Learned estimates of DFT results

Calculations on Ge$_{33}$Sb$_9$Se$_{58}$ glass with ML-HSE06 (remark: a learned potential made the glass) yield an estimated band gap excluding tail states of 2.01 eV.

Calculations on Ba3Pt2Zn (Cmmm) with ML-r2SCAN yield a plasma frequency ω$_p$ of 3.36 eV.

With ML-r2SCAN, we obtain for the TaB$_2$/AlN (000$\bar{1}$) metal-semiconductor junction a specific interface energy γ$_i$ of 1.58 J m⁻².

With ML-r2SCAN, we obtain for K$_7$RbTh$_4$Te$_4$O$_{24}$ (Fm$\bar{3}$m) (T = 300 K) an isotope-pure lattice thermal conductivity (LTC) of 3.7 W m-1 K-1.

Calculations on CaAl2SiO6 (P1) with ML-r2SCAN (remark: without LO-TO splitting) yield a highest optical phonon frequency at Γ of 974 1/cm.

With ML-r²SCAN with HSE06 band edges, we obtain for Pm on Sr's site in SrO (Fm-3m) (in the growth that favours it most) (remark: further charges may be stable) a defect formation energy E^f for a mid-gap Fermi level of -1.66 eV.

Calculations on neutral V$_\text{W}$ in W$_3$MoSe$_8$ (P$\bar{6}$m2) (in the tungsten-rich limit) with ML-r²SCAN+rVV10 yield an energy of formation of 5.62 eV.

With ML-r2SCAN, we obtain for the interface between largely disordered CdTc and a-ZrO$_2$, with 2 O/nm² at the interface (remark: a learned potential made the glass; this method failed a lab check) an eWF of 4.24 eV.